# Neural-network predictions for known or invented materials (not first-principles results)

Zr2TiGeO8 in P2, No. 3 was studied in ML-DFT-r2SCAN, where its bulk modulus B equals 207 GPa.
Within ML-DFT-r2SCAN, La2Hf2O5Se2 in I-42m, No. 121 is found to have a bulk modulus B of 109 GPa.
Pd6SnAs in P4/mmm, No. 123 was studied in ML-DFT-PBEsol, where its bulk modulus B equals 181 GPa.
Within ML-DFT-r2SCAN, Y5InAu4 in Pmmm, No. 47 is found to have a bulk modulus B of 84 GPa.
Zn2HgTeSe2 in Cmc21, No. 36 was studied in ML-r2SCAN+rVV10, where its bulk modulus B equals 57 GPa.
Within ML-DFT-r2SCAN, TmZnSn2 in P4/nmm is found to have a bulk modulus B of 68 GPa.
Mn2ZnP2 in Ibam, No. 72 was studied in ML-DFT-r2SCAN, where its bulk modulus B equals 72 GPa.
Within ML-DFT-r2SCAN, Ra2AcC6Ca5 in P-6m2 is found to have a bulk modulus B of 32.6 GPa.
Cr2C in Pbcn, No. 60 was studied in ML-DFT-r2SCAN, where its bulk modulus B equals 152 GPa.
Within ML-DFT-r2SCAN, BaSrNi2P2 in P-3m1, No. 164 is found to have a bulk modulus B of 81 GPa.
Within ML-DFT-r2SCAN, NaMn2O6 in Fm-3m, No. 225 is found to have a bulk modulus B of 139 GPa.
ScCuTe in P4/nmm, No. 129 was studied in ML-DFT-r2SCAN, where its bulk modulus B equals 74 GPa.
Within ML-DFT-r2SCAN, MnAlFe2Ni2Ag4Ge2 in Cmcm, No. 63 is found to have a bulk modulus B of 122 GPa.
BaLaCo4Ge4 in P4/mmm, No. 123 was studied in ML-DFT-r2SCAN, where its bulk modulus B equals 70 GPa.
MgAl3ON3 in P1, No. 1 was studied in ML-r2SCAN+rVV10, where its bulk modulus B equals 185 GPa.
NpCa6O8Cl in Fm-3m, No. 225 was studied in ML-DFT-r2SCAN, where its bulk modulus B equals 95 GPa.
Within ML-r2SCAN+rVV10, Na7Bi9Se17 in C2/c, No. 15 is found to have a bulk modulus B of 38.7 GPa.
KRbPd2F6 in I4/m, No. 87 was studied in ML-DFT-r2SCAN, where its bulk modulus B equals 40.7 GPa.
Within ML-DFT-r2SCAN, Ca6V4Si5Ni5 in Fm-3m is found to have a bulk modulus B of 79 GPa.
In17Ga11Cu21O14 in Fmm2, No. 42 was studied in ML-DFT-r2SCAN, where its bulk modulus B equals 98 GPa.
Within ML-DFT-r2SCAN, CeAg2O3 in C2/m, No. 12 is found to have a bulk modulus B of 87 GPa.
Within ML-DFT-r2SCAN, CsPt9CuSiAs2 in Amm2, No. 38 is found to have a bulk modulus B of 110 GPa.
CaLaGa4 in P6/mmm, No. 191 was studied in ML-DFT-r2SCAN, where its bulk modulus B equals 61 GPa.
Ti6W7Al in R-3 was studied in ML-DFT-r2SCAN, where its bulk modulus B equals 200 GPa.